Rough figures, taken from calculations and perturbed at random

[approximate HSE06] α-quartz GeO2 (#152), P incorporated on the Ge sublattice complexed with F incorporated on the O sublattice (PGe–FO) (remark: F_O–P_Ge(0) has rearranged away from the named sites): binding energy (positive if they attract) (F_O(-1) + P_Ge(+1) → F_O–P_Ge(0)) = 0.21 eV
[approximate HSE06] 4H-SiC (P63mc), Al on Si's site next to B on Si's site: binding energy (positive if they attract) (Al_Si(0) + B_Si(0) → Al_Si–B_Si(0)) = 0.5 eV
[approximate HSE06] monoclinic HfO2 (#14), Y incorporated on the Hf sublattice complexed with Y incorporated on the Hf sublattice (YHf–YHf) (remark: the host may rearrange around Y_Hf–Y_Hf(+1); the host may rearrange around Y_Hf(+1)): binding energy (positive if they attract) (Y_Hf(0) + Y_Hf(+1) → Y_Hf–Y_Hf(+1)) = 0.39 eV
[approximate HSE06] diamond cubic Si (Fd-3m), In on Si's site next to interstitial Li: binding energy (positive if they attract) (In_Si(-1) + Li_i(+1) → In_Si–Li_i(0)) = 0.74 eV